crystal & theory & remark & Schottky barrier to the conduction band [eV] \\
\hline
Sc3Si5 contact to diamond (111) & ML-r2SCAN with HSE06 band edges & this method failed a lab check & 4.17 \\
ScRh3 contact to 6H-SiC (0001) & ML-r2SCAN with HSE06 band edges & this method failed a lab check & 1.14 \\
Au3Cu contact to AlAs (110) & ML-r2SCAN with HSE06 band edges & this method failed a lab check & 1.10 \\
Ni2B contact to GaAs (100) & ML-r2SCAN with HSE06 band edges & this method failed a lab check & 0.70 \\
ZrOs2 contact to SiGe (110) & ML-r2SCAN with HSE06 band edges & this method failed a lab check & 0.55 \\
LaH2 contact to InGaP2 (001) & ML-r2SCAN with HSE06 band edges & this method failed a lab check & 0.45 \\
Sc2Pt contact to AlP (001) & ML-r2SCAN with HSE06 band edges & this method failed a lab check & 0.31 \\
Nb3Rh contact to SiGe (100) & ML-r2SCAN with HSE06 band edges & this method failed a lab check & 0.58 \\
YGa2 contact to CdS (0001) & ML-r2SCAN with HSE06 band edges & this method failed a lab check & -0.42 \\
V5Si3 contact to AlN (10-10) & ML-r2SCAN with HSE06 band edges & this method failed a lab check & 2.53 \\
YAg contact to Si (111), with segregated Te & ML-r2SCAN with HSE06 band edges & this method failed a lab check & 0.25 \\
WIr3 on CdSe(0001) & ML-r2SCAN with HSE06 band edges & this method failed a lab check & -0.29 \\